Approximate values from a learned model (not simulated directly):

* VPt3/AlN(10-10) metal-semiconductor junction: ML-r2SCAN with HSE06 band edges (remark: this method failed a lab check) electron barrier height 3.00 eV